# Machine-learning estimates for possibly hypothetical materials (not calculations)

1. CdZn4Se5 (space group R3m), Li incorporated on the Zn sublattice (LiZn): ML-DFT-HSE06 (remark: further charges may be stable) (0/-) defect level above the top of the valence band 0.08 eV
2. β-Al1.5In0.25Ga0.25O3/β-Al0.75In0.25GaO3 on β-Al0.5Ga1.5O3(001): an ML model of a dielectric-dependent hybrid+SOC (remark: this method failed a lab check) valence band offset of β-Al1.5In0.25Ga0.25O3 with respect to β-Al0.75In0.25GaO3 -0.26 eV
3. CsGa3O5 (space group Pnma), (1 0 1) surface: an ML model of the study of adsorption in HSE06+D4 (starting from r2SCAN's structures) E_ads of H2O (HSE06+D4) -1.03 eV
4. AgLi2VS4 (space group P-42m): ML-DFT-HSE06 predicted electronic band gap 2.30 eV
5. Ti (space group I-43m), dilute Nb solute: ML-DFT-r2SCAN solution energy relative to the elemental solute 0.30 eV
6. Ta(110) on SrMoO3(110) (cubic perovskite structure): ML-r2SCAN+rVV10 (remark: this method failed a lab check) ideal work of separation 3.19 J/m^2
7. GaTe (space group P-6m2), (20-23) surface: ML-RPBE H adsorption energy (RPBE) 0.57 eV
8. Ba5Ga5In (space group P-6m2), (11-22) surface: ML-RPBE C adsorption energy (RPBE) 3.05 eV
9. Y3Mg3Pd2Ag (space group P-62m): ML-DFT-r2SCAN formation energy from the elements -0.55 eV per atom
10. K4Rb14Te21 (space group C2/m): ML-DFT-r2SCAN shear modulus 6.7 GPa
11. Y(OH)2Cl (space group Pnma): ML-DFT-HSE06 predicted electronic band gap 6.33 eV
12. CaFe8Ag6 (space group I4/m): ML-DFT-r2SCAN shear modulus 32.0 GPa
13. RhScTe (space group P2_13), Br incorporated on the Te sublattice (BrTe): ML-DFT-HSE06 (remark: further charges may be stable) (+/0) defect level above the top of the valence band 0.94 eV
14. Co6Ge3WS17 (space group P4/mmm), (1 1 3) surface: an ML model of the study of adsorption in HSE06 (starting from r2SCAN's structures) adsorption energy E_ads of CO calculated with the HSE06 hybrid functional -1.17 eV
15. La3InGa2 (space group P4/mmm): ML-DFT-r2SCAN predicted electronic band gap 0.00 eV
16. LaPrNiN2 (space group Pnma), neutral N vacancy, N-rich: ML-DFT-r2SCAN energy of formation 2.67 eV